Compound, Space group, System, Method, Remark, Result
"a-Ge–Si–Sb–Se (10 at.% Ge, 16 at.% Si, 28 at.% Sb and 46 at.% Se)", -, -, ML-r2SCAN+D3, a learned potential made the glass, formation energy -0.16 eV atom⁻¹
Fddd TiGe2 (111) on top of R-3m Bi2Se3 (0001), -, -, ML-r2SCAN+rVV10 with HSE06 band edges, this method failed a lab check, electron Schottky barrier -0.83 eV
"amorphous gallium titanium aluminum oxide (Ti/(Ga+Ti+Al) = 0.11, Al/(Ga+Ti+Al) = 0.04)", -, -, ML-r2SCAN+rVV10, a learned potential made the glass, volumetric mass density 4.99 g/cm³
Sc5Pb3Fe, "P6_3/mcm, No. 193", -, ML-DFT (r2SCAN), -, incompressibility 72 GPa
a-SiSrYOx (Si:Sr:Y = 58:32:10), -, -, ML-r2SCAN+rVV10, a learned potential made the glass, volumetric mass density 3.45 g/cm³
amorphous As52Ti48, -, -, ML-r2SCAN+rVV10, a learned potential made the glass, volumetric mass density 5.15 g/cm³
C5H4N2O3S2, "Pm, No. 6", -, ML-hybrid DFT (HSE06), -, estimated band gap 3.31 eV
Si10C9, "C222, No. 21", -, ML-DFT (r2SCAN), -, electronic part of the relative permittivity at the r²SCAN level 7.13
LaTaSi2, Cmcm, (061) surface, ML-DFT (r2SCAN), -, work function Φ 3.61 eV
CaCuSc, Pnma, "neutral Cu vacancy, Cu-rich", ML-DFT (r2SCAN), -, E_form 0.92 eV
CuZn(110) on NaF(110) (rock salt structure), -, -, ML-r2SCAN+rVV10 with HSE06 band edges, -, electron Schottky barrier 3.37 eV
Ra2BaIrO6, "R-3, No. 148", substitutional Fe impurity at the Ba site, ML-DD-RSH-CAM, further charges may be stable, (0/1+) thermodynamic transition level above the valence band edge 2.05 eV